Surrogate-model predictions

Q: What does ML-HSE06 give for the Cu_i-Cu_i complex in monoclinic HfO2?
A: The binding energy (positive if they attract) (Cu_i(+1) + Cu_i(+1) → Cu_i–Cu_i(+2)) is 0.14 eV.